formula  method  remark  unrelaxed work of separation [J/m²]
Al3Mn–a-HfO2 interface, with 4.5 interfacial O atoms per nm²  ML-r2SCAN  a learned potential made the glass  2.84
crystalline Ti3MoC4 on amorphous ZrO2  ML-r2SCAN  a learned potential made the glass  1.53
crystalline Ag3V–a-Al2O3 interface  ML-r2SCAN  a learned potential made the glass  1.20
Pb3Nb on amorphous Al2O3  ML-r2SCAN  a learned potential made the glass  0.26